Surrogate-model predictions for real and hypothetical materials (not calculations).

When trigonal Ge2Se (P-3m1) is calculated with ML-r2SCAN+rVV10, the vibrational Helmholtz energy A_vib at 200 K is 2.2 meV atom⁻¹. We ran ML-hybrid DFT (HSE06) on triclinic YV2O5 (P-1) and found that its predicted smallest valence-to-conduction band separation at the same k-point is 1.75 eV. When cubic Ca6CrO8 (Fm-3m) is calculated with ML-DFT (r2SCAN), the vibrational Helmholtz energy A_vib at 600 K is -51 meV atom⁻¹. When tetragonal CoPdW (P4/nmm) is calculated with ML-DFT (r2SCAN), the elastic tensor component C44 is 96.6 GPa. When Cl on S's site in Mg4P6N12S (I-43m) is calculated with ML-hybrid DFT (HSE06) (remark: further charges may be stable), the (0/-) defect level below the bottom of the conduction band is 1.82 eV. When InCr2VO6 (R3) is calculated with ML-r2SCAN+U, the maximum sphere-projected spin moment is 2.45 Bohr magnetons. We ran ML-DFT (r2SCAN) on Zr5NiIr4 (P4/mmm) and found that its interconnect figure of merit ρλ is 9.0 ×10⁻¹⁶ Ω m². We ran ML-r2SCAN+rVV10 with HSE06 band edges on Fm-3m Al(111) on I-4 BPO4(100), fit 2 (remark: this method failed a lab check) and found that its p-type Schottky barrier is 7.67 eV. When Mn4Tc5Ni6 (P63/mmc) is calculated with ML-DFT (r2SCAN), the elastic tensor component C11 is 358 GPa. We ran ML-DFT (r2SCAN) on cubic Y12Ru6Te (Im-3) and found that its atomization energy per atom is 5.14 eV atom⁻¹. We ran ML-DFT (r2SCAN) on rhombohedral KNa2BH6 (R3) and found that its electron m* (∥ c) is 0.71 mₑ. When Ga3MoOs3Pd12Au15 (P-1) is calculated with ML-DFT (r2SCAN), the resistivity scaling figure of merit ρλ for the best axis is 15.7 ×10⁻¹⁶ Ω m².